{"compound": "tetragonal La2Ni4AgAs3", "space_group": "P-4m2", "system": "(1 1 2)-oriented surface", "method": "ML-r2SCAN", "E_surf [J/m²]": 1.02}
{"compound": "hexagonal Mo2Au3In3", "space_group": "P-62m", "system": "(10-11)-oriented surface", "method": "ML-RPBE", "E_surf [J/m²]": 0.76}
{"compound": "monoclinic HfMoO4", "space_group": "C2/m", "system": "(3 1 -2)-oriented surface", "method": "ML-PBEsol", "E_surf [J/m²]": 1.21}
{"compound": "orthorhombic Ti9CoGe4", "space_group": "I222", "system": "(0 1 0)-oriented surface", "method": "ML-r2SCAN", "E_surf [J/m²]": 1.90}